Fm-3m BaSe(100) on P42/mnm GeO2(100), fit 2 | ML-r²SCAN+rVV10 (remark: this method failed a lab check) | work of separation: 0.50 J/m²
ZrCuAgIn [F-43m] | ML-r²SCAN | formation energy: -0.20 eV per atom
La$_{2}$Zn$_{2}$NiAs$_{3}$ [#191] | ML-r²SCAN | plasma frequency ω$_{p}$: 2.64 eV
ErSr2SbO6 [P21/c] | ML-r²SCAN | m$_{e}$*: 0.47 m₀
GaSb$_{0.1875}$As$_{0.8125}$/MgSe$_{0.5625}$S$_{0.4375}$ heterojunction, strained to InP (001) | ML-HSE06 + spin-orbit coupling (remark: this method failed a lab check) | valence-band edge of the first layer above that of the second layer: 2.25 eV
Cd$_{0.5}$Mg$_{0.5}$S$_{0.6875}$Te$_{0.3125}$/Al$_{0.6875}$In$_{0.3125}$As heterojunction, strained to In$_{0.232}$Ga$_{0.768}$As (001) | ML-HSE06 + spin-orbit coupling (remark: this method failed a lab check) | conduction-band edge of the second layer above that of the first layer: 0.47 eV
CrTiV$_{2}$N$_{4}$ [#25] | ML-r²SCAN | plasma frequency ω$_{p}$: 1.64 eV
LiSnI3 [Cmc21] | ML-r²SCAN+rVV10 | formation energy: -0.85 eV per atom